Task: estimate the ML-r²SCAN+rVV10 result for Ni(001) bonded to MgWO$_{4}$(010) (remark: this method failed a lab check).
Answer: work of adhesion (limited to the metal's work of cohesion) 1.01 J m⁻²